* Ag₃Nb₄ (space group Cm): ML-DFT (r2SCAN) formation energy 0.1 eV/atom
* GaCeO₃ (space group Pnma): ML-r2SCAN+U formation energy -3.0 eV/atom
* TaBi₂O₅ (space group P31m): ML-r2SCAN+rVV10 formation energy -2.0 eV/atom
* InPt₈Ca₂ (space group P1): ML-DFT (r2SCAN) formation energy -0.7 eV/atom
* Au₃NiLa₂Si₄ (space group P4̄m2): ML-DFT (r2SCAN) formation energy -0.7 eV/atom
* Sn₂BeB₂O₈ (space group Pbca): ML-DFT (r2SCAN) formation energy -2.2 eV/atom
* Ge₂Ga₂CO₄ (space group P3): ML-DFT (r2SCAN) formation energy -1.4 eV/atom
* Mn₂BeLa₄SiO₁₂ (space group I4/mmm): ML-hybrid DFT (HSE06) formation energy -3.0 eV/atom